Estimated by a model fitted to DFT

Compound	Method	Work of separation [J/m2]
hexagonal TaGe2(10-10)/tetragonal Zr5Te4(100) stack	ML-estimated r2SCAN+rVV10	1.31